Surrogate-model predictions

Compound & Symmetry & System & Theory & Defect-pair binding energy for Sr_Hf(0) + W_Hf(+2) → Sr_Hf–W_Hf(+2) [eV] \\
\hline
HfO2 & Pca21 & Sr on Hf's site next to W on Hf's site & estimated HSE06 & 0.43 \\